# Learned estimates of DFT results for real and hypothetical materials (not calculations)

We ran ML-r²SCAN+rVV10 on amorphous Si–Hf–Al–O (16.3 at.% Si, 10.1 at.% Hf, 8.3 at.% Al and 65.3 at.% O) (remark: a learned potential made the glass) and found that its Young's modulus is 93 GPa.